## Ba3W2O9 (R-3m)
ML-r2SCAN meta-GGA results
electronic permittivity by r2SCAN: 4.16

## RbAlO2 (P41212)
ML-HSE06 hybrid DFT results
electronic permittivity: 2.60

## Bi$_4$MgS$_9$ (P2/c)
ML-HSE06 hybrid DFT results
electronic permittivity: 9.1

## GeTe3O8 (Ia-3)
ML-HSE06 hybrid DFT results
electronic permittivity: 4.11

## barium tantalum gallium silicate (P321)
ML-r2SCAN meta-GGA results
electronic permittivity: 3.32

## Sc$_3$Al$_2$FeCu$_6$O$_{12}$ (P$\bar{4}$2m)
ML-r2SCAN meta-GGA results
electronic permittivity: 5.98

## TbMnO3 (Pnma)
ML-HSE06 hybrid DFT results
electronic permittivity: 4.96

## Bi$_4$OsBr$_4$ (C2/c)
ML-HSE06 hybrid DFT results
electronic permittivity: 7.78

## Nd$_4$P$_2$S$_3$ (C2/c)
ML-r2SCAN meta-GGA results
electronic permittivity: 9.0

## Cu$_2$Mg$_{11}$Se$_{12}$ (P$\bar{3}$m1)
ML-r2SCAN meta-GGA results
electronic permittivity by r2SCAN: 6.22

## Ba$_2$CdP$_2$ (Cmc2$_1$)
ML-r²SCAN and r²SCAN+rVV10 results
electronic permittivity: 8.6

## SrLa$_2$Nb$_2$WO$_{12}$ (I23)
ML-r2SCAN meta-GGA results
electronic permittivity: 4.06